Y3Ti2O4N3 (R-3m); ML-r2SCAN; universal elastic anisotropy (AU) 0.162
MnGa2Br2Cl6 (C2/m); ML-r2SCAN+U+rVV10 shifted to the HSE06 gap; Abbe's number 34.1
NaBeN (I4_1/acd), at 300 K; ML-r2SCAN; median group velocity of heat-carrying phonons 4.86 km/s
Y3TiZn6Cu12Ir2 (P4/mmm); ML-r2SCAN; stiffness coefficient c33 155 GPa